Compound & Space group & System & Method & Remark & Result \\
\hline
ZnF2(100)–CuAu(101) interface & - & - & ML-r²SCAN+rVV10 with HSE06 band edges & - & φBn 1.44 eV \\
rhombohedral ZrTi6SiN5 & No. 166 & - & ML-r2SCAN & - & estimated energy gap 0.00 eV \\
hexagonal LaGa3O6 & No. 194 & - & ML-r2SCAN & - & compression modulus 173 GPa \\
melt-quenched amorphous NbScO$_{x}$N$_{y}$ (Nb:Sc = 76:24, O:N = 53:47) & - & - & ML-r2SCAN & a learned potential made the glass & static relative permittivity εr 30.4 \\
Bi2O3(−101)–CuZn(110) interface & - & - & ML-r²SCAN+rVV10 with HSE06 band edges & - & φBn 1.50 eV \\
GdTaO4 & C2/c & at 300 K & ML-r2SCAN & - & lattice thermal conductivity without isotope scattering 5.5 W/m-K \\
monoclinic Mg2Ni3MoIrO12 & No. 15 & - & ML-HSE06 & - & estimated energy gap 1.08 eV \\
monoclinic Y13O8F23(101) surface & No. 5 & - & ML-r2SCAN & - & ionization potential 6.69 eV \\